Note: every value here is a machine-learned estimate of the named method's result; none was calculated or measured. Some random noise has been added.

The ML-predicted r2SCAN+rVV10 number for the relaxed work of adhesion of a layer of Ba(110) on a substrate of Co2Si-type Ni2Si(210) with S at 2.29 monolayer coverage sandwiched between them (remark: this method has passed no lab check, and failed one on pairs that react) is 0.59 J/m².
Entry for an extra Al atom between lattice sites attached to the Ge4V complex in silicon: ML-predicted HSE06 attachment energy (one extra neutral interstitial joining a neutral cluster, positive if bound) = 6.14 eV.
If you need the neutral-pair binding energy for Zn on the W sublattice adjacent to one Sc atom adsorbed on the sheet in monolayer WS2, ML-predicted HSE06 gives 4.48 eV.
For reference, the ML-predicted HSE06 defect-pair binding energy for a single Sc interstitial as a nearest neighbour of the Fe interstitial in SiGe (remark: all defects neutral) is about 1.5 eV.
The entry for the Sb_Si substitutional defect at the amorphous Y2O3/SiGe(001) interface (remark: an idealized interface; a learned potential made the glass) records the ML-predicted r2SCAN minimum segregation energy (interface minus semiconductor interior, at the most favourable site) as -0.5 eV.
The ML-predicted HSE06 prediction for the defect-defect binding energy of a pair of adjacent defects in SiGe comprising B on the Si sublattice and Hf substituting for Ge (remark: all defects neutral) is about 0.57 eV.
If you need the defect-pair binding energy (all species neutral, positive for attraction) for Zn occupying one Al site adjacent to As substituting for N in AlN (P63mc), ML-predicted HSE06 gives about 1.4 eV.
Here the segregation energy (dopant energy at the best interface site minus that inside the semiconductor) for Be substituting for Si where TiSb (relaxed from COD 1531830) meets Si(001) (remark: an idealized interface) is given by ML-predicted r2SCAN as about -2.0 eV.
